Surrogate-model predictions

surrogate HSE06 predicts that the (Na_Hf–Nb_Hf) defect complex in m-hafnia has a binding energy (positive if bound) for Na_Hf⁻³ + Nb_Hf⁺¹ ⇌ (Na_Hf–Nb_Hf)⁻² of 0.99 eV.
ML-estimated HSE06 predicts that the (Sr_Zn–H_i) defect complex in wurtzite zinc(II) oxide (space group No. 186) has a binding energy (positive if bound) for p-type limit, E_F = E_v of 0.23 eV.
ML-predicted HSE06 predicts that the (La_Ga–H_i) defect complex in beta-gallium(III) oxide has a binding energy (positive if bound) for neutral defects of 0.18 eV.
ML-HSE06 predicts that the (As_Si–K_i) defect complex in 4H-silicon carbide has a binding energy (positive if bound) for As_Si⁺¹ + K_i⁺¹ ⇌ (As_Si–K_i)⁺² of -0.44 eV.
estimated HSE06 predicts that Fe on Zr's site next to interstitial Mn in monoclinic ZrO2 (space group P21/c) has a binding energy (positive if bound) for n-type limit, E_F = E_c of 0.13 eV.
ML-HSE06 gives Fe incorporated on the B sublattice adjacent to Cu incorporated on the B sublattice in BN (boron nitride) (space group F4̄3m) a binding energy (positive if bound) for neutral defects of 1.2 eV.
ML-predicted HSE06 gives the (C_Si–Sb_Si) defect complex in low quartz (silicon dioxide) a binding energy (positive if bound) for p-type limit, E_F = E_v of -0.22 eV.
surrogate HSE06 predicts that the (Ta_Ti–Fe_i) defect complex in anatase (titania) has a binding energy (positive if bound) for neutral defects of -0.18 eV.
ML-predicted HSE06 gives the (As_N–O_i) defect complex in beta-silicon nitride a binding energy (positive if bound) for As_N⁰ + O_i⁰ ⇌ (As_N–O_i)⁰ of 2.02 eV.
estimated HSE06 gives Zn on Zr's site next to a vacancy of O in HfZrO4 (space group Pc) (an ordered alloy) a binding energy (positive if bound) for Zn_Zr⁻² + V_O⁻² ⇌ (Zn_Zr–V_O)⁻⁴ of 0.7 eV.
estimated HSE06 predicts that the (Ti_W–Co_i) defect complex in 2H-tungsten diselenide has a binding energy (positive if bound) for neutral defects of 1.8 eV.
surrogate HSE06 gives the (Si_Ga–Mn_i) defect complex in zinc-blende gallium(III) arsenide (space group No. 216) a binding energy (positive if bound) for neutral defects of 0.19 eV.
ML-predicted HSE06 predicts that the (Ga_Si–Hf_Si) defect complex in diamond cubic silicon has a binding energy (positive if bound) for E_F = E_v + E_g/2 of 0.04 eV.
ML-estimated HSE06 predicts that the (La_Al–Li_Al) defect complex in α-aluminum oxide has a binding energy (positive if bound) for La_Al⁰ + Li_Al⁻¹ ⇌ (La_Al–Li_Al)⁻¹ of 0.94 eV.
ML-HSE06 predicts that the (Al_C–Na_i) defect complex in diamond (carbon) has a binding energy (positive if bound) for neutral defects of 5.73 eV.
ML-HSE06 predicts that the (Lu_Ca–Re_Ca) defect complex in cubic CaF2 (calcium fluoride) (space group No. 225) has a binding energy (positive if bound) for Lu_Ca⁻¹ + Re_Ca⁻² ⇌ (Lu_Ca–Re_Ca)⁻³ of 0.5 eV.
estimated HSE06 gives the (C_La–Ca_La) defect complex in hexagonal lanthana (space group No. 164) a binding energy (positive if bound) for C_La⁺² + Ca_La⁻¹ ⇌ (C_La–Ca_La)⁺¹ of 0.65 eV.
surrogate HSE06 gives the (Na_i–Si_i) defect complex in tetragonal ZrSiO4 (zirconium orthosilicate) (space group No. 141) a binding energy (positive if bound) for Na_i⁺¹ + Si_i⁺⁴ ⇌ (Na_i–Si_i)⁺⁵ of -1.04 eV.
estimated HSE06 gives the (Al_Hf–Te_O) defect complex in hafnon (hafnium orthosilicate) a binding energy (positive if bound) for Al_Hf⁻¹ + Te_O⁺¹ ⇌ (Al_Hf–Te_O)⁰ of 1.79 eV.
estimated HSE06 predicts that the (Hf_Zn–Sr_Zn) defect complex in zinc-blende ZnSe has a binding energy (positive if bound) for n-type limit, E_F = E_c of 0.09 eV.
surrogate HSE06 gives the (V_P–Na_i) defect complex in zinc-blende gallium(III) phosphide a binding energy (positive if bound) for V_P⁻³ + Na_i⁺¹ ⇌ (V_P–Na_i)⁻² of 1.8 eV.
ML-HSE06 predicts that the (Sc_Al–V_Al) defect complex in rhombohedral LAO has a binding energy (positive if bound) for Sc_Al⁰ + V_Al⁺¹ ⇌ (Sc_Al–V_Al)⁺¹ of 0.23 eV.
ML-estimated HSE06 gives Nb on Mo's site next to Zr on Mo's site in 2H-MoS2 (space group P63/mmc) a binding energy (positive if bound) for E_F = E_v + E_g/2 of -0.96 eV.
surrogate HSE06 predicts that the (C_In–P_In) defect complex in bixbyite indium(III) oxide has a binding energy (positive if bound) for C_In⁺¹ + P_In⁺² ⇌ (C_In–P_In)⁺³ of 0.87 eV.